Task: estimate the ML-RPBE result for the (101) V2Cr4Ge3C3 surface (C2/c).
Answer: S adsorption energy (RPBE) -1.4 eV

Task: estimate the ML-r²SCAN+rVV10 result for amorphous ZrO2-Ta2O5-TiO2 (molar ratio 75.3:17.6:7.1) (remark: a learned potential made the glass).
Answer: formation energy relative to the pure elements -3.4 eV atom⁻¹

Task: estimate the ML-r²SCAN+rVV10 result for Sr2Bi2Te5 (Pnma).
Answer: shear modulus 17 GPa

Task: estimate the ML-r²SCAN+rVV10 with HSE06 band edges result for cubic LiZn (100) on rhombohedral sodium azide (01-12) (remark: this method failed a lab check).
Answer: electron barrier height 1.5 eV